Estimates for ideal, clean interfaces

1. I4/mmm Y2BiO2(001) on Pm-3m KZnF3(100): ML-estimated r²SCAN+rVV10 (remark: this method failed a lab check: work of separation) W_sep 1.6 J/m^2
2. ZrSi(010) (Cmcm) on Mo₂B(101) (I4/mcm): ML-estimated r²SCAN+rVV10 W_sep 3.8 J/m^2
3. SiS₂(100) (Ibam) on BaAgSb(0001) (P6₃/mmc): ML-estimated r²SCAN+rVV10 W_sep 0.3 J/m^2
4. P-6m2 NbN(10-12) on F-43m ZnSe(110): ML-estimated r²SCAN+rVV10 (remark: this method failed a lab check: work of separation) W_sep 2.3 J/m^2
5. Mg(0001) (P6₃/mmc) on TmMg(100) (Pm3̄m): ML-estimated r²SCAN+rVV10 W_sep 1.7 J/m^2
6. Ru₇B₃(0001) (P6₃mc) on Nb₃Pt(111) (Pm3̄n): ML-estimated r²SCAN+rVV10 W_sep 6.1 J/m^2
7. Fm-3m PrN(100) on Pmc21 ScAlN2(010) [wurtzite (10-10)]: ML-estimated r²SCAN+rVV10 W_sep 1.4 J/m^2
8. WN(101̄0) (P6̄m2) on Ir₃Ge₇(100) (Im3̄m): ML-estimated r²SCAN+rVV10 W_sep 1.5 J/m^2